Predictions of a model fitted to DFT.

Within ML-r2SCAN meta-GGA, Ce2Pt7 (R-3m) is found to have a plasma frequency of 2.4 eV.
PrNd2Tl3Mo6O24 (P2_1) was studied in ML-r2SCAN meta-GGA, where its electronic permittivity by r2SCAN equals 3.9.
Within ML-r2SCAN+rVV10, cubic ScPt(110) on top of orthorhombic SrZrO3(010) (remark: this method failed a lab check) is found to have a work of separation of 1.8 J/m².
a-Sb44Ge11Te45 was studied in ML-r2SCAN with HSE06's shift (remark: a learned potential made the glass; this method failed a lab check), where its predicted Tauc gap equals 0.4 eV.
Within ML-HSE06, on the structure from r2SCANh, LiGe2O5 (Cmcm) is found to have an electronic permittivity in HSE06 of 3.3.
Within ML-r2SCAN+D4, Sr2CaBi6Se12 (Cm) is found to have a predicted band gap of 1.1 eV.
amorphous 58.7In2O3–21.5ZnO–13.2SnO2–6.6Ga2O3 (mol%) was studied in ML-r2SCAN meta-GGA (remark: a learned potential made the glass), where its static dielectric constant equals 16.
Within ML-r2SCAN meta-GGA, Zn at infinite dilution in alpha-elemental tantalum is found to have a heat of solution from its element of 0.3 eV.
Within ML-HSE06 hybrid DFT, O on P's site in InP (F-43m) (remark: further charges may be stable) is found to have a transition level above valence band (0/-1) of 1.4 eV.
Within ML-HSE06 hybrid DFT, sodium tetrahydroxidozincate(10-14) surface (R-3m) (from the bulk band edges) is found to have an ionization potential of 5.8 eV.
La4Al6O15(111) surface (C2/c) was studied in ML-r2SCAN meta-GGA, where its surface energy equals 1.2 J/m².
amorphous Al0.8Si0.2O1.6 on Ge was studied in ML-r2SCAN with hybrid band edges (remark: a learned potential made the glass; this method failed a lab check), where its electron barrier equals 3.2 eV.
Within ML-r2SCAN meta-GGA, the (021) surface of TiCo3AgPd4 (Pmmn) is found to have a work function of 4.6 eV.
Fd-3m SrPd2(111) on I4/mcm Co2B(110) was studied in ML-r2SCAN+rVV10 (remark: this method failed a lab check), where its work of separation equals 2.9 J/m².
Within ML-r2SCAN meta-GGA, La2Sn5 on 6H-SiC(0001) is found to have an interface energy of 1.5 J/m².
a PbHfO3/KNbO3 heterostructure on SrSnO3(001) was studied in an ML model of a dielectric-dependent hybrid with spin–orbit coupling (remark: this method failed a lab check), where its electron barrier from the first layer into the second equals -1.2 eV.
a-Zn0.62Al0.38O0.972N0.145 was studied in ML-r2SCAN+rVV10 (remark: a learned potential made the glass), where its density equals 4.4 g/cm³.
Within ML-HSE06 with spin–orbit coupling, a GaSb/In0.3125Al0.6875As heterostructure on InP(001) (remark: this method failed a lab check) is found to have an electron barrier from the first layer into the second of -0.1 eV.
NbPt5Al4(102) surface (Pmmm) was studied in an ML model of the study of adsorption in HSE06 (starting from r2SCAN+rVV10's structures), where its adsorption energy of CO by HSE06 equals -1.9 eV.
Within ML-r2SCAN+rVV10, a-As17Sb33In24Te26 (remark: a learned potential made the glass) is found to have a density of 6.0 g/cm³.
Co86B7Al7 amorphous alloy was studied in ML-r2SCAN meta-GGA (remark: a learned potential made the glass), where its density equals 8.3 g/cm³.
LaHICl (P6_3mc) was studied in ML-r2SCAN meta-GGA, where its bulk modulus equals 19 GPa.
the TaN(110)–1L-Sb2Te3 interface was studied in ML-r2SCAN+rVV10 with HSE06 band edges (remark: this method failed a lab check), where its electron barrier equals -0.2 eV.
ZrTi7O16 (P1) was studied in ML-r2SCAN meta-GGA (remark: without LO-TO splitting), where its top optical phonon equals 829 cm⁻¹.